{"compound": "orthorhombic Ba3LaSn8", "space_group": "Cmcm", "method": "ML-DFT-r2SCAN", "ε2 at 3 eV excluding the intraband (Drude) term": 13.4}
{"compound": "tetragonal BaTiNiSi2", "space_group": "I-4m2", "method": "ML-DFT-r2SCAN", "ε2 at 3 eV excluding the intraband (Drude) term": 11.7}
{"compound": "Th2Ga2In", "space_group": "P4/mbm", "method": "ML-DFT-r2SCAN", "ε2 at 3 eV excluding the intraband (Drude) term": 13.9}
{"compound": "LiRh2Se4", "space_group": "Fd-3m", "method": "ML-DFT-r2SCAN", "ε2 at 3 eV excluding the intraband (Drude) term": 10.6}